Surrogate-model predictions

[estimated r2SCAN+rVV10] Cs2PtCl6(110)/TeO3(01-12) junction: work per unit area to separate the interface into two free surfaces = 0.35 J/m^2
[estimated r2SCAN+rVV10] Pt3Ge(211)/ScRh3(111) junction: work per unit area to separate the interface into two free surfaces = 3.88 J/m^2